Estimated by a model fitted to DFT

1. ZrGe₂ (010)/ScNiSb (100) interface: estimated r²SCAN+rVV10 (remark: this method failed a lab check: work of separation) work per unit area to separate the interface into two free surfaces 2.61 J/m2
2. PrAlO₃ (112̄0)/InGaSb₂ (100) [zincblende (110)] interface: estimated r²SCAN+rVV10 work per unit area to separate the interface into two free surfaces 0.82 J/m2
3. Pnma Cr3C(010) on Im-3m Cr(100): estimated r²SCAN+rVV10 work per unit area to separate the interface into two free surfaces 4.71 J/m2
4. Co₂Al₉ (001)/VH₂ (110) interface: estimated r²SCAN+rVV10 work per unit area to separate the interface into two free surfaces 2.64 J/m2
5. LiZnN (110)/TiS₃ (001) interface: estimated r²SCAN+rVV10 work per unit area to separate the interface into two free surfaces 0.61 J/m2
6. Fm-3m Li2Se(110) on Pnma SrHfO3(001): estimated r²SCAN+rVV10 work per unit area to separate the interface into two free surfaces 1.35 J/m2
7. La₃TaO₇ (100)/CdP₂ (110) interface: estimated r²SCAN+rVV10 work per unit area to separate the interface into two free surfaces 1.11 J/m2
8. YZn (110)/Ag (100) interface: estimated r²SCAN+rVV10 work per unit area to separate the interface into two free surfaces 2.44 J/m2